Co2PtGa [Fm-3m, No. 225], platinum–gallium anti-site defect pair, charge: 0
functional: ML-r2SCAN
ΔE for site exchange of a nearby atom pair: 0.82 eV

Hf7Pd [Fm-3m, No. 225], palladium–hafnium anti-site defect pair, charge: 0
functional: ML-r2SCAN
ΔE for site exchange of a nearby atom pair: 0.97 eV

ZnIn2GeN4 [Pmn21, No. 31], germanium–zinc anti-site defect pair, charge: 0
functional: ML-r2SCAN
ΔE for site exchange of a nearby atom pair: 1.06 eV

NdPdSb2 [P4/nmm, No. 129], neodymium–palladium anti-site defect pair, charge: 0
functional: ML-r2SCAN
ΔE for site exchange of a nearby atom pair: 2.74 eV

YBeBO4 [P321, No. 150], boron–yttrium anti-site defect pair, charge: 0
functional: ML-r2SCAN
ΔE for site exchange of a nearby atom pair: 5.95 eV

Cr3Co [Pm-3n, No. 223], chromium–cobalt anti-site defect pair, charge: 0
functional: ML-r2SCAN
ΔE for site exchange of a nearby atom pair: 0.53 eV

Ti3O2 [I4/mmm, No. 139], titanium–oxygen anti-site defect pair, charge: 0
functional: ML-r²SCAN+rVV10
ΔE for site exchange of a nearby atom pair: 6.99 eV

LaTa4Al10Rh2 [P3m1], Rh and La on each other's sites, charge: 0
functional: ML-r2SCAN
ΔE for site exchange of a nearby atom pair: 3.66 eV

ZrAu9In2 [R-3m], In and Zr on each other's sites, charge: 0
functional: ML-r2SCAN
ΔE for site exchange of a nearby atom pair: 0.41 eV

Pb3ZrO5 [P21/c], Pb and Zr on each other's sites, charge: 0
functional: ML-r2SCAN
ΔE for site exchange of a nearby atom pair: 1.86 eV

Ca2MgSb4P4S15 [P21, No. 4], phosphorus–sulfur anti-site defect pair, charge: 0
functional: ML-r2SCAN
ΔE for site exchange of a nearby atom pair: 2.51 eV

Ca4PtS6 [R-3c, No. 167], platinum–calcium anti-site defect pair, charge: 0
functional: ML-r2SCAN
ΔE for site exchange of a nearby atom pair: 2.61 eV

NaAlSiO4 [Pca21], Si and Al on each other's sites, charge: 0
functional: ML-r2SCAN
ΔE for site exchange of a nearby atom pair: 0.94 eV

Ca3MgSnTe5 [R3m, No. 160], calcium–tin anti-site defect pair, charge: 0
functional: ML-r2SCAN
ΔE for site exchange of a nearby atom pair: -0.30 eV

CoGaP [P4/nmm, No. 129], cobalt–gallium anti-site defect pair, charge: 0
functional: ML-r2SCAN
ΔE for site exchange of a nearby atom pair: 2.34 eV

Cu9Ge [C2, No. 5], copper–germanium anti-site defect pair, charge: 0
functional: ML-r2SCAN
ΔE for site exchange of a nearby atom pair: -0.02 eV

Ba2ScCu3O6 [P4/mmm], Ba and Sc on each other's sites, charge: 0
functional: ML-r2SCAN
ΔE for site exchange of a nearby atom pair: 3.19 eV

Sb2Te3 [R-3m, No. 166], tellurium–antimony anti-site defect pair, charge: 0
functional: ML-r2SCAN
ΔE for site exchange of a nearby atom pair: 1.29 eV

AlN [F-43m, No. 216], aluminum–nitrogen anti-site defect pair, charge: 0
functional: ML-r2SCAN
ΔE for site exchange of a nearby atom pair: 14.38 eV

Ni3TiC [Pm-3m, No. 221], nickel–titanium anti-site defect pair, charge: 0
functional: ML-r2SCAN
ΔE for site exchange of a nearby atom pair: 1.41 eV

Ga2InSi [Pmn21, No. 31], indium–silicon anti-site defect pair, charge: 0
functional: ML-r2SCAN
ΔE for site exchange of a nearby atom pair: 0.31 eV

Hf2In24Sn8Bi3As4 [C2/m], In and Sn on each other's sites, charge: 0
functional: ML-r2SCAN
ΔE for site exchange of a nearby atom pair: -0.07 eV

HgCdSi2P4 [I-4, No. 82], cadmium–mercury anti-site defect pair, charge: 0
functional: ML-r2SCAN
ΔE for site exchange of a nearby atom pair: 0.05 eV

YScNpO6 [P-31c, No. 163], neptunium–yttrium anti-site defect pair, charge: 0
functional: ML-r2SCAN
ΔE for site exchange of a nearby atom pair: 1.81 eV